Estimates, from a fitted model

Columns: ML-estimated mean atomic volume [Å³]; ML-estimated enthalpy of formation from the elements [eV/at.]; ML-estimated thermal conductivity [W/(m K)]
N2TeSeOBr2 is 25 -0.11 0.87
Br6CdPt is 29 -0.65 0.81
Pb2V5RbO15 is 14.6 -2.2 1.35
TiZnH6 is 7.2 0.03 7.2
Fe2Cd6Cs4Si5Se20 is 29 -0.8 0.68
Ag4ZrS4 [P-1] is 21 -0.67 0.387
Rb2Ni0.94Pd0.06As2 is 29 -0.49 1.12
HgB2H6SIN is 14.6 -0.34 0.87
Ni2Er7S2 is 23 -1.0 2.74
CoCr3Cs9O10 is 24 -1.9 0.79
CrMn2H2O6 is 9.2 -1.8 2.62
SiSn2P4O16 is 13.0 -2.5 4.17
SiCS3F3 is 20 -1.3 1.98
YBa3As2O9 is 15.8 -2.9 2.11
OsDy3O7 is 12.8 -3.1 2.24
LiF0.98Br0.02 is 8.6 -3.2 8.5